Estimated by a model fitted to DFT

Calculations on cubic HoTl(110) on monoclinic NbSb$_{2}$(20$\bar{1}$) with ML-predicted r²SCAN+rVV10 yield an ideal work of separation of 1.87 J m-2.
Calculations on cubic HfRu(110) on tetragonal Hf$_{5}$Te$_{4}$(110) with ML-predicted r²SCAN+rVV10 yield an ideal work of separation of 2.05 J m-2.
Calculations on tetragonal HfO$_{2}$(100) on tetragonal SrO$_{2}$(001) with ML-predicted r²SCAN+rVV10 yield an ideal work of separation of 1.37 J m-2.
With ML-predicted r²SCAN+rVV10, we obtain for trigonal SiTe$_{2}$(01$\bar{1}$1) on orthorhombic CaAg(010) an ideal work of separation of 1.71 J m-2.
With ML-predicted r²SCAN+rVV10, we obtain for Sr(001)/C49-structured TiSi$_{2}$(010) (remark: this method has passed no lab check, and failed one on pairs that react) an ideal work of separation of 1.67 J m-2.
Calculations on Fm-3m Th(100) on Fd-3m HfW2(100) with ML-predicted r²SCAN+rVV10 yield an ideal work of separation of 3.7 J m-2.
Calculations on hcp Os(10$\bar{1}$1) on B2 TiRe(100) with ML-predicted r²SCAN+rVV10 yield an ideal work of separation of 6.16 J m-2.
With ML-predicted r²SCAN+rVV10, we obtain for Sn(100) on PbWO4(001) (scheelite structure) (remark: this method failed a lab check: a work of adhesion's change between two substrates) an ideal work of separation of 0.39 J m-2.
Calculations on rutile IrO$_{2}$(110) on monoclinic ZrSe$_{3}$(001) with ML-predicted r²SCAN+rVV10 (remark: this method failed a lab check: work of separation) yield an ideal work of separation of 0.71 J m-2.
Calculations on rhombohedral NiTiO$_{3}$(0001) on tetragonal PbTiO$_{3}$(100) with ML-predicted r²SCAN+rVV10 yield an ideal work of separation of 1.71 J m-2.
Calculations on δ-NbN(100) on bcc Cs(100) with ML-predicted r²SCAN+rVV10 yield an ideal work of separation of 0.56 J m-2.
Calculations on rock-salt NdS(100) on tetragonal ZnP$_{2}$(001) with ML-predicted r²SCAN+rVV10 (remark: this method failed a lab check: work of separation) yield an ideal work of separation of 0.84 J m-2.
Calculations on CaCu5-type ThIr$_{5}$(10$\bar{1}$0) on grossite CaAl$_{4}$O$_{7}$(100) with ML-predicted r²SCAN+rVV10 (remark: this method failed a lab check: work of separation) yield an ideal work of separation of 1.92 J m-2.
Calculations on C2/m Nb6C5(11-1) on R-3m RbNdO2(0001) with ML-predicted r²SCAN+rVV10 (remark: this method failed a lab check: work of separation) yield an ideal work of separation of 0.65 J m-2.
Calculations on rhombohedral Ni$_{3}$Se$_{2}$(11$\bar{2}$0) on orthorhombic ScGe$_{2}$(021) with ML-predicted r²SCAN+rVV10 yield an ideal work of separation of 2.93 J m-2.
With ML-predicted r²SCAN+rVV10, we obtain for tetragonal MnIr(101) on cubic Sc$_{3}$InN(100) an ideal work of separation of 3.24 J m-2.